Output of a DFT surrogate for known or invented materials

ML-r²SCAN+rVV10 gives the Zr (0001)–MoSi2 (101) interface an interface distance d_int of 1.9 Å.

ML-r²SCAN+rVV10 gives the Au (111)–NbB (111) interface an interface distance d_int of 2.1 Å.

ML-r²SCAN+rVV10 gives the Co (0001)–Ca-ended CaSnO3 (010) interface an interface distance d_int of 2.4 Å.

ML-r²SCAN+rVV10 gives the Ba (110)–HfSi (210) interface an interface distance d_int of 2.4 Å.

ML-r²SCAN+rVV10 gives the Ce (001)–zinc blende-structured SiC (110) interface an interface distance d_int of 2.1 Å.

ML-r²SCAN+rVV10 gives Sr(001) on Mg-ended KMgF3(001) (cubic perovskite structure) an interface distance d_int of 2.4 Å.

ML-r²SCAN+rVV10 gives the CuZn (110)–Sr-ended SrZrO3 (010) interface an interface distance d_int of 2.6 Å.

ML-r²SCAN+rVV10 gives Os(0001) on TiO2-ended SrTiO3(001) (cubic perovskite structure) an interface distance d_int of 2.1 Å.

ML-r²SCAN+rVV10 predicts that the Y (0001)–Sr-ended SrZrO3 (101) interface has an interface distance d_int of 2.6 Å.

ML-r²SCAN+rVV10 gives the Ni (111)–TaSi2 (10−11) interface an interface distance d_int of 1.5 Å.

ML-r²SCAN+rVV10 predicts that the Au (001)–VN (001) interface has an interface distance d_int of 2.4 Å.

ML-r²SCAN+rVV10 predicts that the Sn (100)–YVO4 (110) interface has an interface distance d_int of 2.4 Å.

ML-r²SCAN+rVV10 predicts that the TiN (001)–BaF2 (111) interface has an interface distance d_int of 2.1 Å.

ML-r²SCAN+rVV10 gives Hf(0001) on TiO2-ended BaTiO3(001) (cubic perovskite structure) an interface distance d_int of 1.5 Å.

ML-r²SCAN+rVV10 predicts that the W (110)–Si-ended V3Si (111) interface has an interface distance d_int of 1.8 Å.

ML-r²SCAN+rVV10 gives the Ag (111)–Al2SiO5 (101) interface an interface distance d_int of 2.0 Å.

ML-r²SCAN+rVV10 gives the Ag (111)–InTaO4 (010) interface an interface distance d_int of 2.2 Å.

ML-r²SCAN+rVV10 predicts that the Cu (001)–MgAl2O4 (001) interface has an interface distance d_int of 2.3 Å.

ML-r²SCAN+rVV10 gives the Ta (110)–ZnF2 (110) interface an interface distance d_int of 1.7 Å.

ML-r²SCAN+rVV10 predicts that the Cu (001)–TaC (001) interface has an interface distance d_int of 2.2 Å.

ML-r²SCAN+rVV10 predicts that Pb(001) on AlF3(11−20) (rhombohedral trifluoride structure) has an interface distance d_int of 2.9 Å.

ML-r²SCAN+rVV10 predicts that the Rh (001)–IrO2 (110) interface has an interface distance d_int of 1.5 Å.

ML-r²SCAN+rVV10 gives Pd(111) on HfC(110) (rock salt structure) an interface distance d_int of 1.9 Å.

ML-r²SCAN+rVV10 gives Cu(001) on PdSi(011) (MnP structure) an interface distance d_int of 1.6 Å.